Surrogate-model predictions

Crystal & Space group & Case & Theory & Migration barrier [eV] \\
\hline
zinc-blende BAs & - & interstitial H diffusion, 1+ charge state & ML-r²SCAN & 0.59 \\
TaC & Fm-3m & Mg migration by the vacancy mechanism, rock-salt, on C's site, paired with a vacancy of C & ML-r²SCAN & 4.31 \\
Ag & Fm-3m & F migration by the interstitial mechanism, fcc & estimated r²SCAN & 0.3 \\
Si & - & interstitial Ga diffusion, neutral charge state & ML-estimated HSE06 & 1.18 \\
Ir & - & vacancy-mediated I diffusion on the Ir sublattice & ML-r²SCAN & 2.27 \\
bixbyite In2O3 & - & interstitial Ni diffusion, 1+ charge state & ML-predicted r²SCAN & 0.75 \\
3C-SiC & - & interstitial N diffusion, 1- charge state & ML-predicted r²SCAN & 2.34 \\
tetragonal ZrO2 & - & vacancy-mediated S diffusion on the O sublattice, neutral charge state & ML-predicted r²SCAN & 2.58 \\
ZnTe & - & interstitial N diffusion, 1+ charge state & ML-estimated r²SCAN & 0.78 \\
ZnSe & - & vacancy-mediated Nb diffusion on the Zn sublattice, 1+ charge state & ML-predicted HSE06 & 1.76 \\
zinc-blende BN & - & interstitial La diffusion, 3+ charge state & surrogate r²SCAN & 3.19 \\
HfO2 & P21/c & B migration by the vacancy mechanism, monoclinic, on Hf's site, paired with a vacancy of Hf, charge -5 & surrogate r²SCAN & 2.67 \\
GaAs & - & interstitial Sr diffusion, 2+ charge state & ML-predicted r²SCAN & 1.52 \\
zinc-blende ZnS & - & interstitial Ga diffusion, 3+ charge state & estimated r²SCAN & 1.4 \\
wurtzite BeO & - & vacancy-mediated Hf diffusion on the Be sublattice, neutral charge state & ML-predicted r²SCAN & 2.53 \\
MgO & - & interstitial Lu diffusion, 1+ charge state & ML-estimated HSE06 & 1.43 \\